Estimates, from a fitted model

# ML-estimated Young modulus [gigapascals]; ML-estimated volume per atom [Å³]; ML-estimated thermal expansion coefficient [10⁻⁶ K⁻¹]; ML-estimated highest Γ-point phonon frequency [cm⁻¹]; ML-estimated θ_D [K]
PrSi2.82Ge0.18 = 121 19.32 13.0 398 380
Nb0.01Y0.99 = 62 33.2 9.1 152 240
Nb7Cu6 = 188 14.97 9.9 289 360
Ti0.5Mn0.5C = 345 9.55 9.9 752 780
H12C4AuBr = 15.2 10.46 30.8 3381 210
Nb5ZrC6 = 480 11.28 7.5 661 770
MoC = 546 10.25 4.9 591 760
Ti7N8 = 443 9.77 8.9 586 870
Ti2V3NO4 (Fm-3m, no. 225) = 259 9.98 10.0 632 590
Ga0.1Al0.42Fe1.3In0.18 = 157 13.18 13.1 364 380
NbPt = 330 15.90 7.8 207 360
Ti0.82W0.18C = 498 10.32 7.6 718 800
IrH10B2N = 25.4 8.79 27.6 3086 280
Hf1.21Ni2Sn1.79 (P42/mnm, no. 136) = 175 16.91 10.9 252 310
AgSi = 103 17.46 14.6 367 310
Na2NiBr4(H2O)2 = 23.7 17.65 27.4 2214 210